Predictions of a model fitted to DFT for real and hypothetical materials.

At the ML-r²SCAN level, trippkeite copper(II) metaarsenite (T/K = 300) shows an isotopically pure lattice thermal conductivity of 2.2 W/(m K).
At the ML-HSE06 level, a F interstitial (Fᵢ) in orthorhombic BFMg₂O₃ (space group No. 62) (remark: further charges may be stable) shows a transition level above valence band (+1/0) of 0.2 eV.
At the ML-optB88-vdW level, Na6As7 (space group R-3m) shows a formation energy of -0.3 eV/atom.
At the ML-r²SCAN level, KPb5ScO12 (space group C2/m) shows a formation energy of -1.4 eV/atom.
According to ML-HSE06, orthorhombic Ga₄O₅P₃Sc₆Se₂ (space group No. 74) has an estimated band gap of 0.0 eV.
At the ML-r2SCAN+rVV10 with HSE06 band edges level, the TiW (111) [bcc (111)]/Li₃As (0001) contact (remark: this method failed a lab check) shows an electron barrier of -0.1 eV.
At the ML-r2SCAN+rVV10 with HSE06 band edges level, Zn₂SnO₄ (100) [spinel (110)] grown on Cu₂ZnSnS₄ (100) shows a valence offset (film less substrate) of -1.9 eV.
According to ML-r²SCAN, cubic AsFe₆Ga (space group No. 225) has a plasma frequency of 4.2 eV.
At the ML-r2SCAN+U level, monoclinic O₇P₂VZn (space group No. 14) shows an estimated band gap of 2.4 eV.
At the ML-r2SCAN+rVV10 level, BiS₂ (101̄)/RbTmS₂ (101̄4) (remark: this method failed a lab check) shows a work of separation of 0.7 J/m².
According to ML-HSE06 on a learned potential's paths, Vac_O migration in orthorhombic NiO₄TiZn (space group No. 74) (ion charge: -2, path: the easiest) has a migration barrier of 0.8 eV.
At the ML-r2SCAN+rVV10 level, Ba14Cu2In4N7 (space group P2/m) shows a shear modulus of 15 GPa.
At the ML-r2SCAN+rVV10 with HSE06 band edges level, CdSnP₂ (110) grown on Bi₂TeO₆ (111) shows a valence offset (film less substrate) of 2.0 eV.
According to ML-r²SCAN, a neutral vacant N site (Vac_N) in trigonal N₃ReW₄ (space group No. 156) (at the N-rich extreme) has a formation energy of 1.7 eV.
At the ML-r²SCAN level, tetragonal Sb₃Sr₅ (space group No. 113) shows a phonon-limited resistivity at 300 K of 140 μΩ cm.
According to ML-r2SCAN+rVV10, non-crystalline Ge₀.₀₆Te₀.₇₃S₀.₂₁ (remark: a learned potential made the glass) has a formation energy of 0.1 eV/atom.
According to ML-HSE06 + SOC, the junction between Al₀.₇₅In₀.₂₅N and ZnO on a (0001) ZnO substrate (remark: this method failed a lab check) has an electron barrier from the first layer into the second of -0.5 eV.
At the ML-r2SCAN, quasi-harmonic to first order level, monoclinic Dy₂In₂NiO₁₁Sr₄ (space group No. 12) shows a mean linear thermal expansion at 300 K by r2SCAN of 11 10⁻⁶/K.
At the ML-r²SCAN level, tetragonal Ag₆GeO₈S (space group No. 141) (T/K = 300) shows an isotopically pure lattice thermal conductivity of 1.1 W/(m K).
At the ML model of a learned potential level, non-crystalline Si₀.₂₇As₀.₂₇Te₀.₁₇S₀.₂₉ shows a density of 3.2 g/cm³.
At the ML-r²SCAN level, the (001) surface of YPS (space group Pnma) (from the bulk band edges) shows an ionization energy of 5.6 eV.
According to ML-HSE06 + SOC, the junction between Si₀.₆₂₅Ge₀.₃₄₃₇₅Sn₀.₀₃₁₂₅ and Sn₀.₀₉₃₇₅Ge₀.₉₀₆₂₅ on a (110) InP substrate (remark: this method failed a lab check) has an electron barrier from the first layer into the second of 0.0 eV.
At the ML-r2SCAN+rVV10 level, hexagonal MoSTe (202̄3) (space group No. 186) (from the bulk band edges) shows an ionization energy of 5.1 eV.
According to ML-r²SCAN, the (010) surface of CaAg2Au8 (space group C2/m) has a work function of 4.5 eV.
At the ML-r²SCAN level, tetragonal GaInLi₂S₅Zn (110) (space group No. 82) shows a surface energy of 0.6 J/m2.
At the ML-r²SCAN level, Ca in Cu at 500 K shows a free energy of segregation to grain boundaries of -1.4 eV.
According to ML-r²SCAN, orthorhombic Au₂O₅Ru (010) (space group No. 58) (from the bulk band edges) has an ionization energy of 6.4 eV.
According to ML-HSE06, a Zr atom occupying a Tb lattice site (Zr_Tb) in monoclinic B₅O₁₀TbZn (space group No. 14) (remark: further charges may be stable; 4f levels left out) has a transition level above valence band (+1/0) of 4.8 eV.
At the ML-r²SCAN level, monoclinic Se₇Sn₄ (space group No. 5) shows a bulk modulus of 19 GPa.
At the ML-r²SCAN level, hexagonal Cu₁₁GaInLa₃ (space group No. 189) shows a formation energy of -0.2 eV/atom.
According to ML-r²SCAN, tetragonal Mg₆S₈Zr (space group No. 141) (T/K = 300) has an isotopically pure lattice thermal conductivity of 4 W/(m K).
According to an ML model of a dielectric-dependent hybrid + SOC, the junction between PbSnO₃ and Pb₀.₅Sr₀.₅TiO₃ on a (001) SrTiO₃ substrate (remark: this method failed a lab check) has an electron barrier from the first layer into the second of -0.2 eV.